Surrogate-model predictions

According to ML-HSE, the Mg-Li pair (Mg_Hf–Li_Hf) in monoclinic hafnium oxide (space group P2_1/c) (remark: shallow levels aren't counted) has a transition level ε(5-/3-) measured from the VBM of 2.49 eV.
At the ML-HSE level, the Y-P pair (Y_Zr–P_O) in HZO (space group Pc) (compositionally ordered alloy) (remark: shallow levels aren't counted) shows a transition level ε(4+/6+) measured from the VBM of 1.52 eV.
According to surrogate HSE, a vacancy of Si next to interstitial H in α-quartz SiO2 (space group P3221) (remark: shallow levels aren't counted) has a transition level ε(2-/1-) measured from the VBM of 4.89 eV.
According to surrogate HSE, P on C's site next to interstitial Fe in 4H-SiC (space group P63mc) (remark: shallow levels aren't counted) has a transition level ε(1+/2+) measured from the VBM of 1.48 eV.
According to estimated HSE, the Sn-Cl pair (Sn_Ga–Cl_N) in gallium nitride (remark: shallow levels aren't counted) has a transition level ε(1+/3+) measured from the VBM of 2.13 eV.
At the ML-HSE level, O on N's site next to Si on N's site in wurtzite AlN (space group P63mc) (remark: shallow levels aren't counted) shows a transition level ε(2-/0) measured from the VBM of 5.38 eV.
At the ML-HSE level, the Ta-S pair (Ta_Zn–S_O) in zinc oxide (remark: shallow levels aren't counted) shows a transition level ε(1+/2+) measured from the VBM of 2.11 eV.
According to estimated HSE, Si on As's site next to interstitial Cr in zinc-blende GaAs (space group F-43m) (remark: shallow levels aren't counted) has a transition level ε(0/1+) measured from the VBM of 0.52 eV.